Estimated by a model fitted to DFT

Crystal	Space group	System	Theory	Remark	Result
α-quartz SiO2	-	complex of substitutional Ge on the Si sublattice and Nb replacing a Si atom	ML-predicted HSE06	-	fixed-charge binding energy for Ge_Si(0) + Nb_Si(0) → Ge_Si–Nb_Si(0) 0.11 eV
zinc-blende GaAs	F-43m	nearest-neighbor pair of Sn at a Ga site and Br in place of one As atom	ML-HSE06	shallow levels aren't counted	+3/+1 thermodynamic level below the CBM 0.87 eV